Values estimated by a neural network for possibly hypothetical materials (not calculations):

ML-r2SCAN run on Yb2CuSi2Ag [P-62m] finished: formation energy = -0.52 eV per atom